Machine-learning estimates for possibly hypothetical materials (not calculations).

At the ML-r2SCAN+U level, Sr3CdO4 [I-43m] shows a predicted band gap Eg of 2.84 eV.